Surrogate-model predictions for known or invented materials (not calculations):

## amorphous Co$_{68}$H$_{28}$N$_{4}$ (1.890 g/cc)
ML-r²SCAN+rVV10 results
remark: a learned potential made the glass
formation energy per atom (E$_{form}$): 0.20 eV/atom